| Crystal | Symmetry | Case | Theory | Remark | Transition level above valence band (0/-1) [eV] |
|---|---|---|---|---|---|
| monoclinic Sr₂LaTaO₆ | Pc, monoclinic | substitutional carbon impurity at the oxygen site (CO) | ML-r²SCAN with HSE06 band edges | further charges may be stable | 3.0 |
| triclinic Ag₂SiS₃ | P1̄, triclinic | antisite silver on the sulfur sublattice (AgS) | ML-r²SCAN+rVV10 with HSE06 band edges | further charges may be stable | 1.7 |
| hexagonal BaZn(BO₃)F | P6̄, hexagonal | substitutional sulfur impurity at the fluorine site (SF) | ML-r²SCAN with HSE06 band edges | further charges may be stable | 2.1 |
| orthorhombic MgGeN₂ | Pna2₁, orthorhombic | substitutional carbon impurity at the nitrogen site (CN) | ML-r²SCAN with HSE06 band edges | further charges may be stable | 2.0 |
| orthorhombic Na₄MgMoN₄ | I222, orthorhombic | substitutional gadolinium impurity at the sodium site (GdNa) | ML-r²SCAN with HSE06 band edges | further charges may be stable; 4f levels left out | 3.0 |
| Zn2VN3 | Cmc21 | C on N's site | ML-r²SCAN with HSE06 band edges | further charges may be stable | 0.8 |
| monoclinic LiPrO₂ | P2₁/c, monoclinic | substitutional magnesium impurity at the praseodymium site (MgPr) | ML-r²SCAN with HSE06 band edges | further charges may be stable; 4f levels left out | 0.9 |
| orthorhombic V₂SiSe₄ | Pnma, orthorhombic | substitutional phosphorus impurity at the silicon site (P(Si)) | ML-r²SCAN with HSE06 band edges | further charges may be stable | 1.2 |
| monoclinic MoO₃ | P2₁/m, monoclinic | substitutional niobium impurity at the molybdenum site (NbMo) | ML-HSE06 | further charges may be stable | 1.5 |
| monoclinic YCuTeS | P2₁/c, monoclinic | substitutional nitrogen impurity at the sulfur site (NS) | ML-DD-RSH-CAM | further charges may be stable | 0.0 |
| monoclinic KTaSiO₅ | C2/c, monoclinic | substitutional vanadium impurity at the silicon site | ML-HSE06 | further charges may be stable | 3.7 |
| cubic ordered In₀.₁₂₅Al₀.₈₇₅As | F4̄3m, cubic | substitutional carbon impurity at the arsenic site (CAs) | ML-HSE06 | further charges may be stable | 0.1 |
| monoclinic LaAs₂ | P2₁/c, monoclinic | substitutional germanium impurity at the arsenic site (GeAs) | ML-r²SCAN+rVV10 with HSE06 band edges | further charges may be stable | 0.1 |
| tetragonal ordered Ga₀.₇₅Al₀.₂₅P | I4̄2m, tetragonal | substitutional magnesium impurity at the gallium site (MgGa) | ML-HSE06 | further charges may be stable | 0.0 |
| tetragonal ordered Mg₀.₅Zn₀.₅S | P4̄m2, tetragonal | substitutional nitrogen impurity at the sulfur site (NS) | ML-r²SCAN with HSE06 band edges | further charges may be stable | 1.0 |
| monoclinic Na₃Pb₂NbS₆ | C2/m, monoclinic | substitutional cerium impurity at the sodium site (CeNa) | ML-HSE06 | further charges may be stable | 1.1 |
| triclinic CaAl₂Sn₂O₈ | P1̄, triclinic | substitutional nitrogen impurity at the oxygen site (NO) | ML-HSE06 | further charges may be stable | 2.7 |
| SrCu2SiS4 | I-42m | Cu on Sr's site | ML-DD-RSH-CAM | further charges may be stable | 0.6 |
| orthorhombic BeGeN₂ | Pna2₁, orthorhombic | nitrogen monovacancy (VN) | ML-r²SCAN with HSE06 band edges | further charges may be stable | 3.7 |
| rhombohedral As₂Te₂S | R3̄m, rhombohedral | substitutional fluorine impurity at the sulfur site (FS) | ML-r²SCAN+rVV10 with HSE06 band edges | further charges may be stable | 0.7 |
| rhombohedral YZn₂AlSe₅ | R3m, rhombohedral | antisite selenium on the aluminum sublattice (SeAl) | ML-r²SCAN with HSE06 band edges | further charges may be stable | 0.6 |
| trigonal Sr₃Al₃Ge₂SbO₁₄ | P321, trigonal | substitutional tungsten impurity at the antimony site (WSb) | ML-HSE06 | further charges may be stable | 5.0 |
| Tl2HfTe3 | P21/m | Tl vacancy | ML-r²SCAN+rVV10 with HSE06 band edges | further charges may be stable | 0.0 |
| monoclinic ordered AgAlTe₁.₅S₀.₅ | C2, monoclinic | substitutional silicon impurity at the sulfur site (SiS) | ML-r²SCAN+rVV10 with HSE06 band edges | further charges may be stable | 1.1 |